Values estimated by a neural network for materials that may not exist (not first-principles results):

Calculations on the GaP₀.₁₂₅Sb₀.₈₇₅–AlAs₀.₁₂₅Sb₀.₈₇₅ heterointerface, coherently strained to (001)-oriented GaSb with ML-HSE06 with spin–orbit coupling (remark: this method failed a lab check) yield a VBO (first layer relative to the second layer) of 0.49 eV.
With ML-HSE, we obtain for Yb₆BaGe₇O₂₄ (space group P2₁/m, monoclinic) a predicted electronic band gap of 4.84 eV.
Calculations on Cu6MgO8 (space group Fm-3m) with ML-r²SCAN yield a modulus of rigidity of 39.9 GPa.
With ML-r2SCAN+rVV10, we obtain for cubic Ta(100) on a rhombohedral Sr₂NBr(10-14) substrate (remark: this method failed a lab check) a separation work of 1.39 J m⁻².
With ML-HSE06 with spin–orbit coupling, we obtain for the Al₀.₉₃₇₅Ga₀.₀₆₂₅N–In₀.₀₆₂₅Al₀.₆₂₅Ga₀.₃₁₂₅N heterointerface, coherently strained to (0001)-oriented ZnO (remark: this method failed a lab check) a VBO (first layer relative to the second layer) of -0.11 eV.
Calculations on PdAsO₄ (space group Cccm, orthorhombic) with ML-r²SCAN yield a modulus of rigidity of 40.0 GPa.
With ML-r2SCAN+rVV10, we obtain for a-Si₀.₇₁Ca₀.₁₉B₀.₁O₁.₁₃₂N₀.₄₁₉ (remark: a learned potential made the glass) a formation energy per atom (E_form) of -2.45 eV per atom.
With ML-r²SCAN, we obtain for Ca3Au2Si4 (space group C2/m) a plasma frequency of 3.55 eV.